Machine-learning estimates, not calculations

Q: What does surrogate r²SCAN+rVV10 give for TaO2 (101) (P4_2/mnm) on ScAl3 (111) (Pm-3m)?
A: The work of separation (WoS) is 2.29 J/m2.

Task: estimate the surrogate r²SCAN+rVV10 result for FePt (100) (P4/mmm) on Ir2Si (001) (Pnma).
Answer: work of separation (WoS) 4.01 J/m2